Values estimated by a neural network.

When a RbMnF3(110) [Pm-3m]/ZnSe(110) [F-43m] junction is calculated with ML-r²SCAN+rVV10 with HSE06 band edges, the valence band offset (film relative to the substrate) is -1.63 eV. When amorphous Ta2O5-SiO2 (molar ratio 49.3:50.7) is calculated with ML-r²SCAN+rVV10 (remark: a learned potential made the glass), the formation energy is -3.00 eV per atom. When Pnma GdGaO3(100) on Pm-3m SrTiO3(110) is calculated with ML-r²SCAN+rVV10 with HSE06 band edges (remark: 4f levels left out), the valence band offset (film relative to the substrate) is -0.47 eV. When AuSn on top of AlAs(001) is calculated with ML-r²SCAN with HSE06 band edges (remark: this method failed a lab check), the electron barrier height is 0.97 eV. We ran ML-DFT-r2SCAN on monoclinic cesium silver zinc arsenide (Cs5Ag5ZnAs4) [P2/m, no. 10] and found that its ε(0) is 10.5. When NiAl(110) [Pm-3m] on top of ZnP2(001) [P4_32_12] is calculated with ML-r²SCAN+rVV10 with HSE06 band edges (remark: this method failed a lab check), the electron barrier height is 0.89 eV. We ran ML-DFT-r2SCAN on the (0 1 0) surface plane of orthorhombic calcium tin oxide (CaSn2O5) [Cmcm, no. 63] and found that its ionization potential (IP) is 6.40 eV. When amorphous Ta56Y28Ti9Zr7 is calculated with ML-DFT-r2SCAN (remark: a learned potential made the glass), the density (d) is 10.23 g/cc. When rhombohedral lanthanum lutetium oxide (LaLuO3) [R-3, no. 148] is calculated with ML-DFT-r2SCAN, the ε(0) is 19.3. When a NdS(100) [Fm-3m]/Sb2Se3(101) [Pnma] junction is calculated with ML-r²SCAN+rVV10 (remark: this method failed a lab check), the work of separation is 1.18 J/m2. When Zn4SiIrO8 [Pmmn] is calculated with ML-DFT-HSE06, the estimated energy band gap is 1.73 eV. We ran ML-DFT-r2SCAN on trigonal Ga-Nb compound GaNb(11-22) [P321, no. 150] and found that its r²SCAN adsorption energy of HCOO is -2.85 eV. When CuPd(110) on ZrSi(111) (FeB structure) is calculated with ML-r²SCAN+rVV10 (remark: this method failed a lab check), the work of separation is 3.58 J/m2. We ran ML-DFT-r2SCAN on Zr8Pb2N5 [I4/mcm] and found that its compression modulus is 151 GPa. We ran ML-DFT-r2SCAN on SnF3 [Fm-3m] and found that its compression modulus is 52 GPa. When a dilute C solute in Re [P63/mmc] is calculated with ML-DFT-r2SCAN, the enthalpy of dissolution of the solute from its elemental form is 1.99 eV.